Predictions of a model fitted to DFT for possibly hypothetical materials (not simulated directly).

ML-HSE run on Ga2TeOsClF7 (P1) finished: high-frequency dielectric constant = 3.11
ML-r²SCAN+U and HSE06 run on BaScCrO4 (I4mm) finished: high-frequency dielectric constant = 4.44
ML-r²SCAN and r²SCAN+rVV10 run on KZnPO4 (potassium zinc phosphate) (Pna2_1) finished: high-frequency dielectric constant = 2.47
ML-r²SCAN run on K2RbGaH9S2 (P42/m) finished: high-frequency dielectric constant = 2.62
ML-r²SCAN run on WCd2BaN4 (Cmcm) finished: r2SCAN electronic dielectric constant = 6.40
ML-HSE06, on the structure from r²SCANh run on Cs2TeS4 (C2/m) finished: ε_∞ (HSE06) = 4.97
ML-r²SCAN run on Cr2NaCs3O8 (P-3m1) finished: high-frequency dielectric constant = 2.83
ML-r²SCAN run on Ag5BiBa2S6 (C2/m) finished: high-frequency dielectric constant = 7.59
ML-r²SCAN run on Al2ScDyO6 (R-3c) finished: r2SCAN electronic dielectric constant = 3.88
ML-HSE run on Al3Sc2La3O12 (Ia-3d) finished: high-frequency dielectric constant = 3.59
ML-r²SCAN run on BaZnCd2Si2Hg2Sb8 (P-1) finished: r2SCAN electronic dielectric constant = 18.6
ML-r²SCAN run on MgCs2O2 (P-1) finished: r2SCAN electronic dielectric constant = 3.29
ML-r²SCAN+U and HSE06 run on C11H12CoN2O4 (P-1) finished: high-frequency dielectric constant = 2.88
ML-HSE06, on the structure from r²SCAN run on MnIr2O4 (Fd-3m) finished: high-frequency dielectric constant = 6.24
ML-r²SCAN run on SnGa11InSb2Se21 (I4/mmm) finished: r2SCAN electronic dielectric constant = 7.72
ML-r²SCAN run on Cs3HIBr (C2/c) finished: high-frequency dielectric constant = 2.69
ML-r²SCAN+U and HSE06 run on Mn(HSO4)2 (manganese(II) hydrogen sulfate) (P2_1/c) finished: high-frequency dielectric constant = 2.38
ML-r²SCAN run on LiLa3GeS7 (P63) finished: high-frequency dielectric constant = 6.28
ML-HSE run on Ga2Zn4Al4Mg2Te12Se3 (C2) finished: high-frequency dielectric constant = 6.80
ML-r²SCAN run on Ga5Sb3S3 (Pmm2) finished: high-frequency dielectric constant = 9.4
ML-r²SCAN run on CaTl2S4 (Fddd) finished: r2SCAN electronic dielectric constant = 6.64
ML-HSE06, on the structure from r²SCAN+U run on Fe2GaTa6O18 (Amm2) finished: high-frequency dielectric constant = 5.12
ML-r²SCAN run on Ga2Mg6Na3P7 (C2) finished: high-frequency dielectric constant = 7.06
ML-r²SCAN run on ZrAgKS3 (Cmcm) finished: r2SCAN electronic dielectric constant = 6.93